Estimated by a model fitted to DFT

estimated HSE06 gives Ge(Al)–Be(Al) in alpha-Al2O3 (remark: shallow levels aren't counted) a (0/2-) charge transition level above the VBM of 6.08 eV.
estimated HSE06 gives nitrogen hopping between interstitial positions in 4H-SiC (space group P63mc) (+1 charge state) a migration barrier of 2.63 eV.
ML-estimated HSE06 predicts that Se(O)–Cd(Hf) in monoclinic HfO2 has a pairing energy (EF = Ev + Eg/2, positive = bound) of 0.7 eV.